- non-crystalline Ge21Se34Te45: ML-r²SCAN+rVV10 (remark: a learned potential made the glass) modulus of elasticity 16.9 GPa